Calculated results with some random noise added

approximate HSE06 gives the (P_Ge + S_Ge) complex in Ge a binding energy (positive if they attract) (Fermi level at mid-gap) of 0.48 eV. approximate HSE06 predicts that Cl on O's site next to Si on Ga's site in beta-Ga2O3 in C2/m has a binding energy (positive if they attract) (Cl_O(+1) + Si_Ga(+1) → Cl_O–Si_Ga(+2)) of -1.36 eV. approximate HSE06 predicts that the (S_O + V_Si) complex in low quartz (SiO2) has a binding energy (positive if they attract) (between neutral defects) of 7.21 eV. approximate HSE06 gives the (Al_Zr + F_O) complex in HfZrO4 in No. 7 (chemically ordered alloy) a binding energy (positive if they attract) (Al_Zr(-1) + F_O(+1) → Al_Zr–F_O(0)) of 0.64 eV. approximate HSE06 predicts that Be on In's site next to a vacancy of P in zinc-blende InP in F-43m has a binding energy (positive if they attract) (Be_In(-1) + v_P(+1) → Be_In–v_P(0)) of 0.92 eV. approximate HSE06 gives Ti on Hf's site next to interstitial H in HfO2 in Pca21 a binding energy (positive if they attract) (Ti_Hf(0) + H_i(+1) → Ti_Hf–H_i(+1)) of 0.51 eV. approximate HSE06 gives N on O's site next to a vacancy of O in Cu2O in Pn-3m a binding energy (positive if they attract) (between neutral defects) of 0.15 eV. approximate HSE06 gives the (B_Si + C_Si) complex in β-Si3N4 a binding energy (positive if they attract) (B_Si(-1) + C_Si(-1) → B_Si–C_Si(-2)) of 0.03 eV. approximate HSE06 gives N on O's site next to Ti on In's site in bixbyite In2O3 in Ia-3 a binding energy (positive if they attract) (Fermi level at the conduction band's bottom) of 0.65 eV. approximate HSE06 predicts that N on O's site next to Zr on Sc's site in cubic Sc2O3 in Ia-3 has a binding energy (positive if they attract) (N_O(+2) + Zr_Sc(+1) → N_O–Zr_Sc(+3)) of -0.24 eV. approximate HSE06 predicts that Cl on O's site next to Ge on Al's site in alpha-Al2O3 in R-3c has a binding energy (positive if they attract) (Cl_O(+1) + Ge_Al(-2) → Cl_O–Ge_Al(-1)) of 2.21 eV. approximate HSE06 predicts that the (La_Ca + V_F) complex in CaF2 in No. 225 has a binding energy (positive if they attract) (La_Ca(0) + v_F(-1) → La_Ca–v_F(-1)) of 0.52 eV. approximate HSE06 gives the (Al_Si + Te_Si) complex in Si a binding energy (positive if they attract) (Al_Si(-1) + Te_Si(+2) → Al_Si–Te_Si(+1)) of 1.07 eV. approximate HSE06 predicts that the (Hf_Y + O_i) complex in cubic Y2O3 has a binding energy (positive if they attract) (between neutral defects) of 3.08 eV. approximate HSE06 predicts that the (Ga_Cd + Ga_Cd) complex in CdTe has a binding energy (positive if they attract) (Fermi level at the conduction band's bottom) of 0.38 eV. approximate HSE06 gives the (P_Si + V_O) complex in ZrSiO4 in No. 141 a binding energy (positive if they attract) (P_Si(+1) + v_O(-1) → P_Si–v_O(0)) of 1.4 eV.